formula & space group & system & method & specific surface energy [J/m^2] \\
\hline
Na$_{7}$SbO$_{6}$ & R3 & (10$\bar{1}$1)-oriented surface & ML-r2SCAN & 0.6 \\
AgMg$_{2}$GaTe$_{4}$ & I$\bar{4}$2m & (001)-oriented surface & ML-r2SCAN & 0.5 \\
ScMoN$_{2}$ & Pnma & (001)-oriented surface & ML-r2SCAN & 2.1 \\
Hf$_{3}$Zr$_{3}$PbS$_{8}$O$_{7}$ & I$\bar{4}$2m & (103)-oriented surface & ML-r2SCAN & 0.9 \\
MoNi$_{2}$ & Pnma & (100)-oriented surface & ML-r2SCAN & 2.8 \\
NaLi$_{2}$YCl$_{6}$ & R3 & (11$\bar{2}$0)-oriented surface & ML-r2SCAN+rVV10 & 0.3 \\
LiCoPtS4 & Imma & (103) surface & ML-r2SCAN+rVV10 & 1.1 \\
YZrNi4Ga2 & P-6m2 & (10-10) surface & ML-r2SCAN & 1.9 \\
Ca$_{2}$Ni$_{2}$Bi & Immm & (112)-oriented surface & ML-r2SCAN & 0.8 \\
FeNiGe & P4/mbm & (110)-oriented surface & ML-r2SCAN & 1.5 \\
Ba3MoN4 & Pbca & (021) surface & ML-r2SCAN & 0.6 \\
ThFeSi$_{2}$ & Pnma & (103)-oriented surface & ML-LDA & 1.8 \\
GeCN3H6I3 & P21/c & (100) surface & ML-r2SCAN+rVV10 & 0.2 \\
Cu$_{2}$AlSb & Fm$\bar{3}$m & (111)-oriented surface & ML-r2SCAN+rVV10 & 0.5 \\
Ga$_{13}$BiAs$_{7}$N$_{7}$ & R3 & (12$\bar{3}$8)-oriented surface & ML-r2SCAN & 0.7 \\
SnS & R3m & (11$\bar{2}$0)-oriented surface & ML-r2SCAN+rVV10 & 0.4 \\
Sc$_{11}$Rh$_{4}$ & Fm$\bar{3}$m & (311)-oriented surface & ML-r2SCAN & 1.5 \\
WIBr$_{3}$ & C2/m & (10$\bar{1}$)-oriented surface & ML-r2SCAN+rVV10 & 0.1 \\
Ra$_{2}$Ti$_{2}$O$_{5}$ & P4/mmm & (001)-oriented surface & ML-r2SCAN & 0.7 \\
MnPt$_{2}$Zr & P2$_{1}$ & (10$\bar{1}$)-oriented surface & ML-r2SCAN & 1.8 \\
Sc$_{2}$MgAl$_{5}$ & P4/mmm & (101)-oriented surface & ML-r2SCAN & 1.4 \\
MoGaSn & C2 & (20-1) surface & ML-r2SCAN & 1.4 \\
LiInTi2O6 & R32 & (0001) surface & ML-r2SCAN & 0.9 \\
Bi$_{3}$MnNi$_{4}$ & Im$\bar{3}$m & (321)-oriented surface & ML-r2SCAN & 0.6 \\